{"formula": "amorphous Sn80Nb20 oxide", "xc": "ML-r2SCAN+rVV10", "remark": "a learned potential made the glass", "Young's modulus E [GPa]": 117}
{"formula": "Ni₂Si(001) [Pnma] contact on CaSnO₃(01-12) [R-3]", "xc": "ML-r2SCAN+rVV10 with HSE06 band edges", "remark": "this method failed a lab check", "Schottky barrier to the conduction band [eV]": 1.11}
{"formula": "Ba₃B₂P₄", "sg": "#15", "case": "(001) facet", "xc": "ML-r2SCAN", "surface formation energy [J/m2]": 0.46}
{"formula": "Cu(001)/scheelite-type CaWO₄(001)", "xc": "ML-r2SCAN+rVV10 with HSE06 band edges", "Schottky barrier to the conduction band [eV]": 1.06}